A fitted model's guesses for materials that may not exist (not simulated directly).

Formula & Space group & Case & Method & Remark & Result \\
\hline
Mn2GaSi & P42/mmc, #131 & - & ML-DFT-r2SCAN & - & enthalpy of formation -0.18 eV atom⁻¹ \\
Bi2SeO2 & P321 & (0001) surface & ML-r2SCAN+rVV10 & - & ionization potential (IP) 5.38 eV \\
glassy tin aluminum oxynitride (Al/(Sn+Al) = 0.15, N/(N+O) = 0.06) & - & - & ML-DFT-r2SCAN & a learned potential made the glass & low-frequency dielectric constant 14.7 \\
Sc4Fe3BiO12 & Pmm2 & - & ML-r2SCAN+U and HSE06 & - & ε_inf 5.15 \\
amorphous Sb5Te79Se16 & - & - & ML-r2SCAN+rVV10 & a learned potential made the glass & density (d) 5.62 g/cm^3 \\
Ba2PtIrO6 & Fm-3m & - & ML-DFT-PBEsol & - & resistivity ρ at 300 K 76 micro-ohm cm \\
FeSnF6 & Immm, #71 & - & ML-DFT-HSE06 & - & ε_inf 2.08 \\
GaN channel with an amorphous Hf0.7Si0.3O1.71N0.19 dielectric & - & - & ML-r2SCAN with hybrid band edges & a learned potential made the glass; this method failed a lab check & conduction band offset (CBO, Hf0.7Si0.3O1.71N0.19 minus GaN) 2.22 eV \\